compound  space group  functional  plasma frequency [eV]
Fe6Rh5Ir  P2/m, No. 10  ML-DFT-r2SCAN  4.41
Ga9Fe4  R-3m  ML-DFT-r2SCAN  2.67
CaScNi2P2  P-3m1, No. 164  ML-DFT-r2SCAN  3.93
Ti8PdAu3  P4/mmm, No. 123  ML-DFT-r2SCAN  3.50
GaGePo  R-3m  ML-DFT-r2SCAN  1.01
ZrSc2In5  I4/mmm  ML-DFT-r2SCAN  3.99
Ti2Sb2C  R-3m, No. 166  ML-DFT-r2SCAN  5.09
NiInNbS3  Cmcm  ML-DFT-r2SCAN  0.77
Y3PaNi2  P4/mmm  ML-DFT-r2SCAN  3.41
LuV2Al20  Fd-3m, No. 227  ML-DFT-r2SCAN  2.69
Gd2Fe17  R-3m, No. 166  ML-DFT-r2SCAN  3.16
Ni4SnSb3  Pmm2  ML-DFT-r2SCAN  5.59
Hf5P4  I41/amd, No. 141  ML-DFT-r2SCAN  3.14
LaYNi2Te5  P21/m, No. 11  ML-r2SCAN+rVV10  2.06
HfMgTa7P3Pd9  R-3m, No. 166  ML-DFT-r2SCAN  2.77
SbCuIn4  P4/mmm, No. 123  ML-DFT-r2SCAN  6.53